A fitted model's guesses for known or invented materials (not calculations).

ordered AlP0.5As0.5 (P-4m2) by ML-r2SCAN+rVV10 → ZPE 51.5 meV per atom
SrReO4Cl (Pca21) by ML-r2SCAN shifted to the HSE06 gap → long-wavelength refractive index 1.89